Machine-learning estimates, not calculations

estimated r2SCAN+rVV10 gives a CsCl-type HoHg(111)/fcc Al(111) junction a work of separation of 2.11 J/m².
estimated r2SCAN+rVV10 gives a rhombohedral Tl2O(0001)/rhombohedral KDyS2(10-14) junction a work of separation of 0.38 J/m².
estimated r2SCAN+rVV10 predicts that a CsCl-type NdZn(100)/bcc V(111) junction has a work of separation of 3.41 J/m².
estimated r2SCAN+rVV10 gives Pm-3n Nb3Ge(111) on Pbam Y4C5(010) a work of separation of 4.22 J/m².
estimated r2SCAN+rVV10 predicts that a cubic TbHg(110)/tetragonal CoSn2(100) junction has a work of separation of 1.92 J/m².
estimated r2SCAN+rVV10 gives Fm-3m TiN(100) on P63/mmc Ti3Al(0001) a work of separation of 2.56 J/m².
estimated r2SCAN+rVV10 gives Fd-3m MgCu2(100) on Pnma Nb2C(100) a work of separation of 3.39 J/m².
estimated r2SCAN+rVV10 gives Pnma NiSi(001) on P-3m1 Ta2C(01-11) a work of separation of 3.75 J/m².
estimated r2SCAN+rVV10 gives Fd-3m LaPt2(100) on Fm-3m ThN(100) a work of separation of 2.18 J/m².
estimated r2SCAN+rVV10 predicts that a tetragonal Fe2B(001)/β-W(100) junction has a work of separation of 6.15 J/m².
estimated r2SCAN+rVV10 gives I4/mcm Ta2B(001) on P63/mmc PdTe(10-10) a work of separation of 3.06 J/m².
estimated r2SCAN+rVV10 gives a hexagonal Pd2Si(10-10)/δ-ZnCl2(100) junction (remark: this method failed a lab check: work of separation) a work of separation of 0.85 J/m².
estimated r2SCAN+rVV10 gives Pnma CaZrO3(010) on Cmcm AgCuS(010) a work of separation of 0.54 J/m².
estimated r2SCAN+rVV10 gives a cubic Fe4N(100)/tetragonal Bi2OS2(001) junction (remark: this method failed a lab check: work of separation) a work of separation of 2.6 J/m².
estimated r2SCAN+rVV10 gives P21/m HfTe3(001) on R-3m NaHoS2(10-11) (remark: this method failed a lab check: work of separation) a work of separation of 0.29 J/m².
estimated r2SCAN+rVV10 gives a cubic TiC(100)/β-K2SO4(001) junction (remark: this method failed a lab check: work of separation) a work of separation of 0.32 J/m².
estimated r2SCAN+rVV10 predicts that an orthorhombic Ag3Sn(001)/hexagonal Ru2B3(10-12) junction has a work of separation of 2.73 J/m².
estimated r2SCAN+rVV10 predicts that a perovskite GdScO3(001)/orthorhombic RuP2(001) junction has a work of separation of 1.8 J/m².
estimated r2SCAN+rVV10 predicts that Pd(111) on Mo5Si3(101) (W5Si3 structure) (remark: this method has passed no lab check, and failed one on pairs that react) has a work of separation of 4.51 J/m².
estimated r2SCAN+rVV10 gives an orthorhombic SiSe2(100)/trigonal BaSb2O6(11-20) junction a work of separation of 0.22 J/m².
estimated r2SCAN+rVV10 predicts that a monoclinic TaSe3(001)/monoclinic TaTe2(20-1) junction has a work of separation of 0.34 J/m².
estimated r2SCAN+rVV10 gives Sb(0001) on IrSi(011) (remark: this method has passed no lab check, and failed one on pairs that react) a work of separation of 0.97 J/m².
estimated r2SCAN+rVV10 gives P63mc CdS(0001)A on Pnma SrCaGe(001) a work of separation of 1.41 J/m².
estimated r2SCAN+rVV10 gives a C15 ZrW2(100)/cubic CeO2(110) junction (remark: this method failed a lab check: work of separation) a work of separation of 2.81 J/m².
estimated r2SCAN+rVV10 gives a cubic AuZn(111)/trigonal CaCd2P2(10-11) junction (remark: this method failed a lab check: work of separation) a work of separation of 1.36 J/m².
estimated r2SCAN+rVV10 gives a cubic TiN(100)/rhombohedral GaF3(10-14) junction (remark: this method failed a lab check: work of separation) a work of separation of 1.17 J/m².
estimated r2SCAN+rVV10 predicts that Fm-3m HfC(100) on P63/mmc Be(0001) has a work of separation of 2.05 J/m².
estimated r2SCAN+rVV10 predicts that an orthorhombic SrNbO3(100)/cubic Li2S(110) junction (remark: this method failed a lab check: work of separation) has a work of separation of 1.3 J/m².
estimated r2SCAN+rVV10 gives C2/m TaSb2(001) on F-43m ZnTe(110) (remark: this method failed a lab check: work of separation) a work of separation of 1.22 J/m².
estimated r2SCAN+rVV10 predicts that a rhombohedral Pt3Te4(0001)/CsCl-type TmTl(110) junction has a work of separation of 1.54 J/m².
estimated r2SCAN+rVV10 predicts that a cubic Cu3Au(110)/perovskite NdRhO3(100) junction (remark: this method failed a lab check: work of separation) has a work of separation of 2.36 J/m².
estimated r2SCAN+rVV10 predicts that CoAl(110) on B2O3(01−11) (remark: this method failed a lab check: a work of adhesion's change between two substrates) has a work of separation of 0.42 J/m².